Within ML-r2SCAN meta-GGA, an YH$_{2}$/c-BN(110) Schottky junction is found to have an interface energy per unit area of 2.69 J/m2.
ScRh on Ga2AsSb(110) was studied in ML-r2SCAN meta-GGA, where its interface energy per unit area equals 0.37 J/m2.